Surrogate-model predictions

ML-predicted r2SCAN+rVV10 predicts that I4/mmm In(101) on Fddd BaAu2P4(001) (remark: this method failed a lab check: work of separation) has a work of separation (WoS) of 1.16 J/m^2. ML-predicted r2SCAN+rVV10 predicts that orthorhombic calcium stannate (010) with a cubic gallium arsenide (100) overlayer has a work of separation (WoS) of 1.56 J/m^2. ML-predicted r2SCAN+rVV10 gives I4/mmm Pt2Si(101) on C2/m Ga2O3(100) (remark: this method failed a lab check: work of separation) a work of separation (WoS) of 0.61 J/m^2. ML-predicted r2SCAN+rVV10 gives F-43m GaSb(110) on P2/c InNbO4(110) a work of separation (WoS) of 0.78 J/m^2. ML-predicted r2SCAN+rVV10 gives I4/m Ti5Te4(110) on Cmcm YGe(111) a work of separation (WoS) of 1.03 J/m^2. ML-predicted r2SCAN+rVV10 gives the lanthanum(001)/C-terminated ζ-Fe2N-structured ditungsten carbide (110) interface (remark: this method has passed no lab check, and failed one on pairs that react) an interfacial cleavage energy of 3.21 J/m^2. ML-predicted r2SCAN+rVV10 gives cubic YRh2(111) with a tetragonal titanium diantimonide (112) overlayer a work of separation (WoS) of 3.38 J/m^2. ML-predicted r2SCAN+rVV10 gives cubic potassium telluride (111) with a cubic Pd3Sn(111) overlayer (remark: this method failed a lab check: work of separation) a work of separation (WoS) of 0.69 J/m^2. ML-predicted r2SCAN+rVV10 predicts that the platinum(001)/Si-terminated W5Si3-structured pentatungsten trisilicide (110) interface (remark: this method has passed no lab check, and failed one on pairs that react) has an interfacial cleavage energy of 4.4 J/m^2. ML-predicted r2SCAN+rVV10 predicts that P2/c ScTaO4(010) on I222 Ag2BaSnS4(001) has a work of separation (WoS) of 0.6 J/m^2. ML-predicted r2SCAN+rVV10 gives rhombohedral NaInSe2(01-12) with a tetragonal dihafnium silicide (211) overlayer (remark: this method failed a lab check: work of separation) a work of separation (WoS) of 1.8 J/m^2. ML-predicted r2SCAN+rVV10 gives rhombohedral calcium hexafluoroplatinate (01-12) with a tetragonal strontium orthotitanate (001) overlayer a work of separation (WoS) of 0.69 J/m^2. ML-predicted r2SCAN+rVV10 predicts that the aluminum(111)/δ-MoN-structured molybdenum mononitride (10−11) interface (remark: this method has passed no lab check, and failed one on pairs that react) has an interfacial cleavage energy of 2.97 J/m^2. ML-predicted r2SCAN+rVV10 predicts that tetragonal KInTe2(110) with a cubic magnesium ditelluride (100) overlayer has a work of separation (WoS) of 0.33 J/m^2. ML-predicted r2SCAN+rVV10 gives P6/mmm LaCu2(0001) on F-43m GaSb(111)A (remark: this method failed a lab check: work of separation) a work of separation (WoS) of 2.17 J/m^2. ML-predicted r2SCAN+rVV10 gives cubic scandium trialuminide (100) with a cubic TbMg(100) overlayer a work of separation (WoS) of 2.36 J/m^2.